Estimates for ideal, clean interfaces

## orthorhombic Pd₃Te₂(021)/1T-PdTe₂(0001) interface
estimated r2SCAN+rVV10 results
W_sep: 1.27 J/m²

## Ga(010) coating on MoO₃(100)
estimated r2SCAN+rVV10 results
remark: this method failed a lab check: a work of adhesion's change between two substrates
W_sep: 0.99 J/m²

## orthorhombic CaH₂(011)/tetragonal TmOI(001) interface
estimated r2SCAN+rVV10 results
W_sep: 0.22 J/m²

## Ccce AuSn4(010) on P63/mmc Nb2AlC(0001)
estimated r2SCAN+rVV10 results
W_sep: 3.36 J/m²